ML-r²SCAN gives orthorhombic ZnRuSrBa in Amm2 a ħω_p of 1.87 eV. ML-r²SCAN predicts that rhombohedral Ni₅PrCa₂Sb₄ in R3̄m has a ħω_p of 3.42 eV. ML-r²SCAN gives tetragonal Ca₃Fe₁₆Si₈Ag₃ in P4₂/mnm a ħω_p of 2.74 eV. ML-r²SCAN predicts that tetragonal Ru₄TaTi₅ in P4/mmm has a ħω_p of 4.07 eV. ML-r2SCAN+rVV10 gives triclinic Ag₅Br₇ in P1̄ a ħω_p of 1.86 eV. ML-r²SCAN predicts that trigonal Zn₃Al₄Nb₂MgSr in P3̄m1 has a ħω_p of 3.17 eV. ML-r²SCAN gives tetragonal AuPt₂BaB in I4mm a Drude plasma frequency calculated with r2SCAN of 2.93 eV. ML-r²SCAN predicts that Ba9Sc3Al4In2 in P-4m2 has a ħω_p of 1.40 eV. ML-r²SCAN predicts that cubic Au₂Sn₃Ga₉Sc₆N₅ in Pm3̄m has a ħω_p of 3.43 eV. ML-r²SCAN predicts that tetragonal BiSn₂Ni₁₂Y₄Sb₉ in P4̄m2 has a ħω_p of 3.69 eV. ML-r²SCAN gives V6FeRh in Cmmm a ħω_p of 4.24 eV. ML-r2SCAN+rVV10 predicts that monoclinic Ni₃Sr₁₁P₉ in Cm has a ħω_p of 0.95 eV. ML-r²SCAN gives orthorhombic InPd₅Mn₂ in Pbam a ħω_p of 4.22 eV. ML-r²SCAN predicts that rhombohedral PdRb₆Ge₂ in R3̄m has a ħω_p of 1.35 eV. ML-r²SCAN predicts that cubic PdIrZrSc in F4̄3m has a ħω_p of 5.35 eV. ML-r²SCAN predicts that trigonal Mg₆ZrB₂Pd₂₁ in P3̄1m has a ħω_p of 3.44 eV. ML-r²SCAN gives trigonal Zr₃Hf₄Sr₈N₁₅ in P3̄ a ħω_p of 1.40 eV. ML-r²SCAN predicts that monoclinic Ta₃Hf₃Si₄N₂ in C2 has a ħω_p of 2.88 eV. ML-r²SCAN predicts that DyZnGa in P63/mmc has a ħω_p of 3.96 eV. ML-r²SCAN predicts that monoclinic Ni₇Ca₅Sb₃As in Pm has a ħω_p of 2.78 eV. ML-r²SCAN predicts that Sr2Ga5Ni3 in P-4m2 has a ħω_p of 4.24 eV. ML-r2SCAN+rVV10 gives monoclinic La₄Sb₂PS in P2/m a ħω_p of 3.11 eV. ML-r2SCAN+rVV10 gives orthorhombic Bi₃Ho₅ in Pnma a ħω_p of 1.76 eV. ML-r²SCAN gives trigonal Sn₂Cu₆Mn₂Zr₃ in P3m1 a ħω_p of 2.01 eV.